Machine-learned estimates follow: all values approximate what the named method would give, and none is a calculation or measurement. Some random noise has been added.

In the case of the a-Y0.8Sr0.2O1.4/Si(100) heterointerface hosting the Cr interstitial (remark: an idealized interface; a learned potential made the glass), the segregation energy (dopant energy at the best interface site minus that inside the semiconductor) from ML-r2SCAN is about 0.4 eV.
For an interface between ZrSi2 and Ge(111) containing an interstitial Co atom (remark: an idealized interface), ML-r2SCAN gives the interface segregation energy as -1.85 eV.
Going by ML-r2SCAN, the energy of segregation (dopant at the optimal interface site minus dopant in the semiconductor) for the Ag interstitial at the Si(100) face beneath a layer of Cu3Se2 (remark: an idealized interface) should be -2.03 eV.
The segregation energy (minimum dopant energy over interface sites minus its energy within the semiconductor) that ML-r2SCAN assigns to the Au interstitial at the interface that Si(100) forms with a-Ta0.6Si0.4O2.3 (remark: an idealized interface; a learned potential made the glass) is about -1.2 eV.
Using ML-r2SCAN, we find that the interfacial segregation energy for an interface between Sb and Si(100) containing an interstitial W atom (remark: an idealized interface) is -0.7 eV.
The ML-r2SCAN interface segregation energy (lowest-energy interface site minus semiconductor bulk site) for interstitial N located at the Si(100)/TiAl boundary (remark: an idealized interface) is -2.12 eV.
Method: ML-r2SCAN; property: interfacial dopant segregation energy; structure: the H interstitial where Bi (arsenic type) meets Ge(111) (remark: an idealized interface); value: -0.75 eV.
The ML-r2SCAN prediction for the bulk-to-interface transfer energy (dopant energy at the best interface site minus that in the semiconductor) of N occupying one Si site placed at the Zn (hcp)-on-Si(110) interface (remark: an idealized interface) is about -1.83 eV.
According to ML-r2SCAN, the interface segregation energy (referenced to the dopant inside the semiconductor, negative if the best interface site attracts it) for an interstitial Al atom at the buried interface of NbAu2-covered Si(100) (remark: an idealized interface) equals about -2.8 eV.
For the LaRh3/Si(111) interface with Au at an interstitial site (remark: an idealized interface), the segregation energy per atom (most stable interface position minus a position inside the semiconductor) at the ML-r2SCAN level of theory is -2.81 eV.
The solute segregation energy (energy with the dopant at its preferred interface site less that with it in the semiconductor) for interstitial C in the interfacial region of Cr3Ga/Si(111) (remark: an idealized interface), according to ML-r2SCAN, is about -1.8 eV.
The table lists the ML-r2SCAN dopant segregation energy (positive if the dopant prefers the semiconductor interior to every interface site) for interstitial Ni at the Ge(100) face beneath a layer of YGa (remark: an idealized interface) as -2.0 eV.
